{"compound": "orthorhombic Al3Be", "space_group": "Cmmm", "method": "ML-r2SCAN", "unscreened intraband plasma energy [eV]": 9.88}
{"compound": "tetragonal RhZr4Si", "space_group": "P4/mmm", "method": "ML-r2SCAN", "unscreened intraband plasma energy [eV]": 3.48}
{"compound": "orthorhombic Ta2O", "space_group": "Pbcn", "method": "ML-r2SCAN", "unscreened intraband plasma energy [eV]": 2.49}
{"compound": "tetragonal Au4Sc5La", "space_group": "P4/mmm", "method": "ML-r2SCAN", "unscreened intraband plasma energy [eV]": 4.26}
{"compound": "hexagonal HfCe4C2S", "space_group": "P-6m2", "method": "ML-r2SCAN", "unscreened intraband plasma energy [eV]": 1.94}
{"compound": "rhombohedral Bi2MgSc", "space_group": "R3m", "method": "ML-r2SCAN+rVV10", "unscreened intraband plasma energy [eV]": 4.23}
{"compound": "tetragonal BiSn3Mg4Ba2", "space_group": "I4/mmm", "method": "ML-r2SCAN", "unscreened intraband plasma energy [eV]": 3.41}
{"compound": "monoclinic VIn2Sr2", "space_group": "C2/m", "method": "ML-r2SCAN", "unscreened intraband plasma energy [eV]": 2.10}
{"compound": "monoclinic Sn6As2TeS3", "space_group": "C2/m", "method": "ML-r2SCAN+rVV10", "unscreened intraband plasma energy [eV]": 3.81}
{"compound": "monoclinic GaInZn", "space_group": "P21/m", "method": "ML-r2SCAN", "unscreened intraband plasma energy [eV]": 7.31}
{"compound": "La2Ga2Cu5AgP4", "space_group": "R-3m", "method": "ML-r2SCAN", "unscreened intraband plasma energy [eV]": 2.70}
{"compound": "SbAs2", "space_group": "C2/m", "method": "ML-r2SCAN+rVV10", "unscreened intraband plasma energy [eV]": 3.10}
{"compound": "Zr3Pd2Cu", "space_group": "P4/mmm", "method": "ML-r2SCAN", "unscreened intraband plasma energy [eV]": 4.74}
{"compound": "rhombohedral Ga4Ru2NiY", "space_group": "R-3m", "method": "ML-r2SCAN", "unscreened intraband plasma energy [eV]": 4.05}
{"compound": "monoclinic Zn8HfMg2", "space_group": "C2/m", "method": "ML-r2SCAN", "unscreened intraband plasma energy [eV]": 4.83}
{"compound": "orthorhombic AlGa5Mn6", "space_group": "Cmmm", "method": "ML-r2SCAN", "unscreened intraband plasma energy [eV]": 3.86}
{"compound": "rhombohedral Rh9Cr2W", "space_group": "R3m", "method": "ML-r2SCAN", "unscreened intraband plasma energy [eV]": 4.51}
{"compound": "Sc2MgMo", "space_group": "R-3m", "method": "ML-r2SCAN", "unscreened intraband plasma energy [eV]": 3.28}
{"compound": "hexagonal AlGa3Ca2", "space_group": "P63/mmc", "method": "ML-r2SCAN", "unscreened intraband plasma energy [eV]": 3.40}
{"compound": "Ca3Mg7Rh4", "space_group": "C2/m", "method": "ML-r2SCAN", "unscreened intraband plasma energy [eV]": 3.56}
{"compound": "tetragonal BaSc2Dy", "space_group": "P4mm", "method": "ML-r2SCAN", "unscreened intraband plasma energy [eV]": 2.11}
{"compound": "tetragonal Zn2Ir2CoMnTa2", "space_group": "P-4m2", "method": "ML-r2SCAN", "unscreened intraband plasma energy [eV]": 2.78}
{"compound": "rhombohedral CuSeO", "space_group": "R3m", "method": "ML-r2SCAN", "unscreened intraband plasma energy [eV]": 3.99}
{"compound": "AuSnTe4", "space_group": "P2/m", "method": "ML-r2SCAN+rVV10", "unscreened intraband plasma energy [eV]": 3.23}